Surrogate-model predictions

monoclinic HfO2 (P21/c), Cr interstitial paired with La on the Hf sublattice at nearest-neighbour distance / surrogate HSE06 (remark: shallow levels aren't counted) / charge transition level (+3/+2) below the conduction band minimum 4.39 eV